Estimated by a model fitted to DFT

| crystal | functional | remark | separation work [J m⁻²] |
|---|---|---|---|
| hexagonal Zr (10-10) with a tetragonal Sn (110) overlayer | estimated r2SCAN+rVV10 | - | 2.9 |
| hexagonal Ti2AlN (0001) with a cubic LaZn (110) overlayer | estimated r2SCAN+rVV10 | - | 2.9 |
| hexagonal Li3As (0001) with a cubic LuS (100) overlayer | estimated r2SCAN+rVV10 | this method failed a lab check: work of separation | 0.8 |
| cubic TiCoSb (100) with a cubic LiCl (100) overlayer | estimated r2SCAN+rVV10 | - | 0.6 |
| orthorhombic CsPbBr3 (010) with an orthorhombic TaB (001) overlayer | estimated r2SCAN+rVV10 | this method failed a lab check: work of separation | 1.5 |
| Fd-3m ZrMo2(100) on Pm-3m HoHg(100) | estimated r2SCAN+rVV10 | - | 3.7 |
| trigonal SrZn2As2 (0001) with a hexagonal Nb3Te4 (10-10) overlayer | estimated r2SCAN+rVV10 | this method failed a lab check: work of separation | 0.9 |
| cubic NbN (100) with a cubic Mo3Ge (100) overlayer | estimated r2SCAN+rVV10 | - | 3.1 |
| cubic Mg2Sn (111) with a cubic CdS (110) overlayer | estimated r2SCAN+rVV10 | - | 0.8 |
| cubic MgIn2S4 (100) with a tetragonal Pd4S (100) overlayer | estimated r2SCAN+rVV10 | this method failed a lab check: work of separation | 1.9 |
| I4/mcm Ta2B(001) on P63/mmc MnAs(10-10) | estimated r2SCAN+rVV10 | - | 3.2 |
| Fm-3m Co2FeAl(111) on P4/mcc NbTe4(100) | estimated r2SCAN+rVV10 | - | 2 |
| F-43m TbNiSb(100) on P-3m1 Er2O2Se(0001) | estimated r2SCAN+rVV10 | - | 1.4 |
| monoclinic BiVO4 (110) with a tetragonal Co2B (101) overlayer | estimated r2SCAN+rVV10 | this method failed a lab check: work of separation | 1.3 |
| I-42m V3S(110) on P6/mmm SrPd5(0001) | estimated r2SCAN+rVV10 | - | 3.4 |
| F-43m GaP(111)A on P63/mmc TlInS2(0001) | estimated r2SCAN+rVV10 | - | 0.4 |